Estimated by a model fitted to DFT

Ta₃B₂(100) [P4/mbm]/AuSn(10-10) [P6₃/mmc] interface
functional: estimated r²SCAN+rVV10
work of interfacial separation: 2.7 J m⁻²

HfB₁₂(100) [Fm-3m]/HfW₂(100) [Fd-3m] interface
functional: estimated r²SCAN+rVV10
work of interfacial separation: 6 J m⁻²

P63/mmc Ta2GaC(0001) on Pm-3m MgAu(110)
functional: estimated r²SCAN+rVV10
work of interfacial separation: 3.4 J m⁻²

RbYS₂(0001) [R-3m]/CaI₂(0001) [P-3m1] interface
functional: estimated r²SCAN+rVV10
work of interfacial separation: 0.2 J m⁻²

TmAu(110) [Pm-3m]/Ca₂Ge(100) [Pnma] interface
functional: estimated r²SCAN+rVV10
remark: this method failed a lab check: work of separation
work of interfacial separation: 1.3 J m⁻²

Fm-3m Au(111) on Pnma Ba3GeO(010)
functional: estimated r²SCAN+rVV10
remark: this method failed a lab check: work of separation
work of interfacial separation: 1.2 J m⁻²

F-43m ZnS(110) on Pm-3m KTaO3(110)
functional: estimated r²SCAN+rVV10
work of interfacial separation: 1 J m⁻²

AuZn(111) [Pm-3m]/TiO(20-1) [C2/m] interface
functional: estimated r²SCAN+rVV10
work of interfacial separation: 2.4 J m⁻²

I4/mmm Pt2Si(101) on I4/m Ti5Se4(100)
functional: estimated r²SCAN+rVV10
work of interfacial separation: 1.2 J m⁻²

BaBr₂(001) [Pnma]/CdSe(111)A [F-43m] interface
functional: estimated r²SCAN+rVV10
work of interfacial separation: 0.4 J m⁻²

Fe(110) [Im-3m]/CaAgAs(0001) [P-62m] interface
functional: estimated r²SCAN+rVV10
remark: this method failed a lab check: work of separation
work of interfacial separation: 1.2 J m⁻²

TaN(11-20) [P-62m]/LaOS(201) [Cmce] interface
functional: estimated r²SCAN+rVV10
remark: this method failed a lab check: work of separation
work of interfacial separation: 1.2 J m⁻²

R-3m Bi(01-12) on Pnma NiGe(001)
functional: estimated r²SCAN+rVV10
work of interfacial separation: 1.2 J m⁻²

YNi₂(100) [Fd-3m]/Ta₂Se(001) [P4/nmm] interface
functional: estimated r²SCAN+rVV10
work of interfacial separation: 1.4 J m⁻²

Ti₃AlN(100) [Pm-3m]/PbS(110) [Fm-3m] interface
functional: estimated r²SCAN+rVV10
remark: this method failed a lab check: work of separation
work of interfacial separation: 1.7 J m⁻²

TaGe₂(10-10) [P6₂22]/BN(0001) [P6₃/mmc] interface
functional: estimated r²SCAN+rVV10
remark: this method failed a lab check: work of separation
work of interfacial separation: 0.7 J m⁻²